Estimated by a model fitted to DFT

When rutile IrO2(110)/cubic SrCl2(110) is calculated with estimated r2SCAN+rVV10 (remark: this method failed a lab check: work of separation), the work of separation is 1.07 J/m².
We ran estimated r2SCAN+rVV10 on hexagonal ZnO(10-10)/orthorhombic PtF4(010) and found that its work of separation is 0.88 J/m².
When fcc Au(111)/β-BaO2H2(001) is calculated with estimated r2SCAN+rVV10 (remark: this method failed a lab check: work of separation), the work of separation is 0.57 J/m².
When A15 Nb3Au(111)/bcc Li(111) is calculated with estimated r2SCAN+rVV10, the work of separation is 2.26 J/m².
We ran estimated r2SCAN+rVV10 on NiAl(110) on CaSnO3(001) (orthorhombic perovskite structure) (remark: this method failed a lab check: a work of adhesion's change between two substrates) and found that its work of separation is 2.01 J/m².
When CuPd(110) on an YF3(010) substrate is calculated with estimated r2SCAN+rVV10 (remark: this method failed a lab check: a work of adhesion's change between two substrates), the work of separation is 0.46 J/m².
We ran estimated r2SCAN+rVV10 on cubic Pd3Sn(100)/cubic ZrRh3(111) and found that its work of separation is 3.84 J/m².
When rhombohedral PdCoO2(01-12)/half-Heusler LiZnN(110) is calculated with estimated r2SCAN+rVV10 (remark: this method failed a lab check: work of separation), the work of separation is 1.15 J/m².
When cubic MgRh2O4(100)/monoclinic BiSe2(100) is calculated with estimated r2SCAN+rVV10, the work of separation is 1.45 J/m².
When anti-ThCr2Si2-type Gd2BiO2(103)/rhombohedral Bi(0001) is calculated with estimated r2SCAN+rVV10, the work of separation is 0.55 J/m².
We ran estimated r2SCAN+rVV10 on W(110) on a B-terminated YB2(0001) substrate (remark: this method has passed no lab check, and failed one on pairs that react) and found that its work of separation is 6.55 J/m².
When fcc Al(111)/B2 TiRe(111) is calculated with estimated r2SCAN+rVV10, the work of separation is 4.5 J/m².
When cubic AuZn(100)/cubic MgPd(110) is calculated with estimated r2SCAN+rVV10, the work of separation is 2.41 J/m².
When cubic LaCd(100)/hexagonal Be(0001) is calculated with estimated r2SCAN+rVV10, the work of separation is 2.58 J/m².
We ran estimated r2SCAN+rVV10 on Ibam Ti6Ge5(010) on R-3c LaCuO3(11-20) and found that its work of separation is 5.04 J/m².
When orthorhombic FeAl3Si2(001)/defect chalcopyrite ZnAl2Te4(100) is calculated with estimated r2SCAN+rVV10 (remark: this method failed a lab check: work of separation), the work of separation is 1.11 J/m².